Machine-learning estimates, not calculations

| formula | symmetry | system | theory | result |
|---|---|---|---|---|
| 4H-SiC | P63mc | substitutional N on the Si sublattice beside substitutional Cr on the Si sublattice | ML-predicted HSE06 | binding energy in the neutral charge state 0.74 eV |
| zinc-blende CdTe | - | interstitial Fe next to interstitial Fe | ML-estimated HSE06 | neutral-state association energy 0.27 eV |
| m-HfO2 | - | H_i defect directly beside the Li interstitial | surrogate HSE06 | energy gain upon H_i(-1) + Li_i(-1) → H_i–Li_i(-2) 0.06 eV |
| zinc-blende GaAs | - | Se on As's site next to Si on Ga's site | ML-predicted HSE06 | neutral-state association energy -0.1 eV |
| wurtzite GaN | - | F_N-Ga_i pair | estimated HSE06 | complex binding energy, F_N(+2) + Ga_i(+3) → F_N–Ga_i(+5) -2.47 eV |
| diamond cubic Si | Fd-3m | vanadium (V, which isn't a vacancy) on Si's site next to interstitial O | ML-predicted HSE06 | pairing energy (> 0 is attractive) for vanadium$_{\mathrm{Si}}^{0}$ + O$_{\mathrm{i}}^{0}$ ⇌ (vanadium$_{\mathrm{Si}}$–O$_{\mathrm{i}}$)$^{0}$ 0.45 eV |
| θ-Al2O3 | - | first-neighbour pair formed by substitutional Hf on the Al site and the Na-on-Al substitution | surrogate HSE06 | energy gain upon Hf_Al(+1) + Na_Al(-1) → Hf_Al–Na_Al(0) 0.8 eV |
| monoclinic ZrO2 | - | first-neighbour pair formed by N at a site normally held by O and the Sn-on-Zr substitution | ML-HSE06 | fixed-charge binding energy (q = +5) 0.5 eV |
| β-Ga2O3 | - | Ca occupying one Ga site immediately neighbouring a vacant Ga site | estimated HSE06 | binding energy (positive if they attract) (between neutral defects) 1.84 eV |
| C | Fd-3m | interstitial Be and interstitial Na on neighbouring sites | ML-estimated HSE06 | binding energy for E_F pinned at the valence band's top -0.79 eV |
| bixbyite In2O3 | - | P_O-Te_O pair | ML-predicted HSE06 | binding energy (positive if they attract) (P_O(+5) + Te_O(0) → P_O–Te_O(+5)) 0.49 eV |
| diamond-cubic Ge | Fd-3m | S substituting for Ge next to interstitial N | surrogate HSE06 | complex binding energy with E_F at mid-gap 1.51 eV |
| rhombohedral LaAlO3 | R-3c | complex of one Y atom in place of a host Al atom and Si at a site normally held by Al at nearest-neighbour separation | ML-predicted HSE06 | binding energy (positive if they attract) (between neutral defects) 0.14 eV |
| hafnon, HfSiO4 | - | vacant Si site next to interstitial Ni | ML-predicted HSE06 | fixed-charge binding energy (q = +3) 3.23 eV |
| cuprite Cu2O | - | nearest-neighbor pair of a Mn_Cu substitution and Li at a Cu site | ML-predicted HSE06 | pair binding energy for a Fermi level at mid-gap 0.17 eV |
| zincite (ZnO) | - | Mg_Zn-N_O complex | estimated HSE06 | complex binding energy with E_F at the valence band's top -0.12 eV |
| HfZrO4 | Pc | complex of substitutional lanthanum on the hafnium sublattice and a Si_Zr substitution, an ordered alloy | ML-HSE06 | binding energy (positive if they attract) (La_Hf(+1) + Si_Zr(+1) → La_Hf–Si_Zr(+2)) 0.66 eV |
| bromellite (BeO) | - | nearest-neighbor pair of a H_i interstitial and a chromium atom at an interstitial site | surrogate HSE06 | binding energy (positive if they attract) (Fermi level at the valence band's top) -1.9 eV |
| w-AlN | - | Ge at a site normally held by Al with an extra Mn atom between lattice sites as its nearest neighbour | ML-HSE06 | binding energy (positive if they attract) (Ge_Al(0) + Mn_i(0) → Ge_Al–Mn_i(0)) 1.12 eV |
| rutile SnO2 | P42/mnm | Be on Sn's site next to C on Sn's site | ML-estimated HSE06 | binding energy of the 0 complex 1.3 eV |